Machine-learning estimates, not calculations

ML-estimated HSE06 predicts that substitutional As on the O sublattice paired with substitutional Hf on the Si sublattice in Si2N2O [Cmc21] (remark: shallow levels aren't counted) has a -1/-2 level below the conduction band minimum of 0.21 eV.
surrogate HSE06 gives the nearest-neighbour configuration of substitutional Li on the Al site and Sn on the Al sublattice in α-Al2O3 (remark: shallow levels aren't counted) a depth of the +2/+1 level below the CBM of 7.74 eV.